These calculated values have been blurred a little, so none is exact

Q: What does approximate HSE06 give for Y in place of one Al atom beside C at a N site in wurtzite AlN (space group P63mc) (remark: C_N–Y_Al(+4) may not be converged)?
A: The E_C − ε(+4/+3) is 5.53 eV.